GdNbO4(010) [C2/c] covered by Pt(100) [Fm-3m] by ML-r2SCAN+rVV10 with HSE06 band edges (remark: this method failed a lab check; 4f levels left out) → n-type Schottky barrier 1.5 eV
Sr14AlC2N13 (space group P21) by ML-r²SCAN → κ_L (avg., isotopically pure, 300 K, r2SCAN-BTE) 1.1 W/m·K
non-crystalline Sn20.4Zn16Al2.7O60.9 by ML-r2SCAN+rVV10 (remark: a learned potential made the glass) → modulus of elasticity 120 GPa
Ba0.5Ca0.5Sn0.5Ti0.5O3/BaTi0.75Ge0.25O3, coherently strained to (001)-oriented LaScO3 by an ML model of a dielectric-dependent hybrid with spin–orbit coupling (remark: this method failed a lab check) → E_v(first layer) - E_v(second layer) -0.5 eV